| formula | space group | system | method | remark | result |
|---|---|---|---|---|---|
| ordered EuBr<sub>1.5</sub>I<sub>0.5</sub> | P-3m1 | - | ML-r2SCAN | - | electron effective mass in the ab plane 0.5 mₑ |
| spinel zinc rhodium oxide | - | vanadium-for-rhodium substitution, in the growth limit that most favours this defect | ML-r2SCAN with HSE06 band edges | further charges may be stable | ΔE<sub>f</sub>(q = 0) with the Fermi energy at the VBM 0.7 eV |